Surrogate-model predictions

surrogate HSE06 predicts that substitutional P on the Si site and a single Ge atom replacing C on neighbouring sites in 4H-SiC (space group P63mc) has a charge-conserving binding energy for Ge_C(0) + P_Si(+1) → Ge_C–P_Si(+1) of 0.46 eV.
estimated HSE06 gives the Zn-on-W substitution paired with the Ba-on-W substitution at nearest-neighbour distance in bulk 2H-WS2 (remark: shallow levels aren't counted) a -1/-2 level, VBM-referenced of 0.81 eV.